# Predictions of a model fitted to DFT for possibly hypothetical materials

Within ML-DFT-r2SCAN, FePd5Ag2 (space group I4/mmm, tetragonal) is found to have a lowest plasma frequency of 4.42 eV.

SrPt2AlSi (space group I4mm, tetragonal) was studied in ML-DFT-r2SCAN, where its lowest plasma frequency equals 4.35 eV.

Zr3Cu2Zn7 (space group R-3m, rhombohedral) was studied in ML-DFT-r2SCAN, where its lowest plasma frequency equals 3.53 eV.

ScHf2Co4Si4 (space group Immm, orthorhombic) was studied in ML-DFT-r2SCAN, where its lowest plasma frequency equals 1.80 eV.

Within ML-DFT-r2SCAN, Ta3Nb3VMo24W6 (space group C2/m, monoclinic) is found to have a lowest plasma frequency of 6.43 eV.

Within ML-DFT-r2SCAN, Cs4AgAu3 (space group Pmm2, orthorhombic) is found to have a lowest plasma frequency of 0.62 eV.

Nb6ZnSi (space group Cmmm) was studied in ML-DFT-r2SCAN, where its lowest plasma frequency equals 3.20 eV.

In6Ga5Sn (space group C2/m, monoclinic) was studied in ML-DFT-r2SCAN, where its lowest plasma frequency equals 7.01 eV.

Zr3ZnPd5Au2 (space group Cmmm, orthorhombic) was studied in ML-DFT-r2SCAN, where its lowest plasma frequency equals 2.59 eV.

Zr6O (space group P-31m, trigonal) was studied in ML-DFT-r2SCAN, where its lowest plasma frequency equals 2.34 eV.

Within ML-DFT-r2SCAN, V2Pd4Au3 (space group C2/m, monoclinic) is found to have a lowest plasma frequency of 2.04 eV.